Estimates for ideal, clean interfaces

{"compound": "trigonal MgCl2 (0001)/tetragonal ZrO2 (101) junction", "method": "ML-predicted r2SCAN+rVV10", "ideal work of separation (W_sep) [J/m2]": 0.35}
{"compound": "Pnma Cr3C2(001) on Fm-3m SrS(100)", "method": "ML-predicted r2SCAN+rVV10", "remark": "this method failed a lab check: work of separation", "ideal work of separation (W_sep) [J/m2]": 1.27}
{"compound": "P3121 IrGe4(0001) on Fm-3m Ir(111)", "method": "ML-predicted r2SCAN+rVV10", "ideal work of separation (W_sep) [J/m2]": 3.59}
{"compound": "P-3m1 TiSe2(0001) on P42/mnm SnO2(101)", "method": "ML-predicted r2SCAN+rVV10", "remark": "this method failed a lab check: work of separation", "ideal work of separation (W_sep) [J/m2]": 0.34}
{"compound": "cubic ScAl3 (111)/hexagonal BaAgSb (0001) junction", "method": "ML-predicted r2SCAN+rVV10", "remark": "this method failed a lab check: work of separation", "ideal work of separation (W_sep) [J/m2]": 0.63}
{"compound": "P-6m2 WN(0001) on P213 CoSi(111)", "method": "ML-predicted r2SCAN+rVV10", "ideal work of separation (W_sep) [J/m2]": 5.47}
{"compound": "fcc Pt (111)/cubic RhSi (111) junction", "method": "ML-predicted r2SCAN+rVV10", "ideal work of separation (W_sep) [J/m2]": 3.95}
{"compound": "cubic ZrMo2 (100)/hexagonal Pd2Ge (10-10) junction", "method": "ML-predicted r2SCAN+rVV10", "ideal work of separation (W_sep) [J/m2]": 4.31}
{"compound": "cubic Pd3Sn (100)/hexagonal NiSb (0001) junction", "method": "ML-predicted r2SCAN+rVV10", "ideal work of separation (W_sep) [J/m2]": 3.39}
{"compound": "β′-NbRu (101)/rhombohedral AgInO2 (11-20) junction", "method": "ML-predicted r2SCAN+rVV10", "remark": "this method failed a lab check: work of separation", "ideal work of separation (W_sep) [J/m2]": 2.95}
{"compound": "orthorhombic Y3Ge5 (010)/TaN (10-10) [P-6m2] junction", "method": "ML-predicted r2SCAN+rVV10", "ideal work of separation (W_sep) [J/m2]": 1.53}
{"compound": "cubic TaC (100)/tetragonal CrO2 (100) junction", "method": "ML-predicted r2SCAN+rVV10", "ideal work of separation (W_sep) [J/m2]": 2.35}
{"compound": "Fm-3m Al(111) on I4/mmm SrO2(001)", "method": "ML-predicted r2SCAN+rVV10", "remark": "this method failed a lab check: work of separation", "ideal work of separation (W_sep) [J/m2]": 5.92}
{"compound": "hexagonal ScTe (10-13)/rhombohedral RbErS2 (0001) junction", "method": "ML-predicted r2SCAN+rVV10", "remark": "this method failed a lab check: work of separation", "ideal work of separation (W_sep) [J/m2]": 0.42}
{"compound": "monoclinic InTaO4 (110)/antifluorite K2Te (111) junction", "method": "ML-predicted r2SCAN+rVV10", "ideal work of separation (W_sep) [J/m2]": 0.7}
{"compound": "cubic SrS (100)/rhombohedral KPrO2 (10-14) junction", "method": "ML-predicted r2SCAN+rVV10", "ideal work of separation (W_sep) [J/m2]": 0.38}
{"compound": "orthorhombic LaRh (001)/cubic LaZn (110) junction", "method": "ML-predicted r2SCAN+rVV10", "ideal work of separation (W_sep) [J/m2]": 1.98}
{"compound": "L12 CuAu3 (100)/cubic Laves phase NdPt2 (111) junction", "method": "ML-predicted r2SCAN+rVV10", "ideal work of separation (W_sep) [J/m2]": 3.08}
{"compound": "cubic HfRu (100)/cubic CdTe (110) junction", "method": "ML-predicted r2SCAN+rVV10", "remark": "this method failed a lab check: work of separation", "ideal work of separation (W_sep) [J/m2]": 2.06}
{"compound": "Ru (0001)/WO2 (111) (tugarinovite type) interface", "method": "ML-predicted r2SCAN+rVV10", "remark": "this method has passed no lab check, and failed one on pairs that react", "separation work [J/m2]": 2.82}
{"compound": "orthorhombic Mo2C (010)/Chevrel-phase Mo3Te4 (01-12) junction", "method": "ML-predicted r2SCAN+rVV10", "ideal work of separation (W_sep) [J/m2]": 1.86}
{"compound": "orthorhombic Ge2ON2 (100)/monoclinic BiO2 (100) junction", "method": "ML-predicted r2SCAN+rVV10", "ideal work of separation (W_sep) [J/m2]": 0.6}
{"compound": "rhombohedral NaHoS2 (10-14)/rhombohedral MoS2 (0001) junction", "method": "ML-predicted r2SCAN+rVV10", "ideal work of separation (W_sep) [J/m2]": 0.31}
{"compound": "hexagonal TaB2 (0001)/cubic HfB12 (111) junction", "method": "ML-predicted r2SCAN+rVV10", "ideal work of separation (W_sep) [J/m2]": 7.81}
{"compound": "B2 VTc (110)/tetragonal Hf2Ge (211) junction", "method": "ML-predicted r2SCAN+rVV10", "ideal work of separation (W_sep) [J/m2]": 4.27}
{"compound": "P6/mmm MgB2(10-10) on C2/c CaAl4O7(100)", "method": "ML-predicted r2SCAN+rVV10", "remark": "this method failed a lab check: work of separation", "ideal work of separation (W_sep) [J/m2]": 1.4}
{"compound": "Pm-3m PdCu3(110) on I4/mcm Co2B(110)", "method": "ML-predicted r2SCAN+rVV10", "ideal work of separation (W_sep) [J/m2]": 4.06}
{"compound": "orthorhombic Ag3Sn (100)/monoclinic Ni3Sn4 (100) junction", "method": "ML-predicted r2SCAN+rVV10", "ideal work of separation (W_sep) [J/m2]": 2.11}
{"compound": "cubic InSb (110)/rhombohedral RbLaS2 (10-14) junction", "method": "ML-predicted r2SCAN+rVV10", "ideal work of separation (W_sep) [J/m2]": 0.39}
{"compound": "P63/mmc ZrNi3(10-10) on I4/m Ta4N5(100)", "method": "ML-predicted r2SCAN+rVV10", "ideal work of separation (W_sep) [J/m2]": 3.3}
{"compound": "Na (110)/MgWO4 (010) (wolframite type) interface", "method": "ML-predicted r2SCAN+rVV10", "remark": "this method failed a lab check: a work of adhesion's change between two substrates", "separation work [J/m2]": 0.56}
{"compound": "R-3c Ti2O3(0001) on Pm-3m TbHg(100)", "method": "ML-predicted r2SCAN+rVV10", "ideal work of separation (W_sep) [J/m2]": 2.87}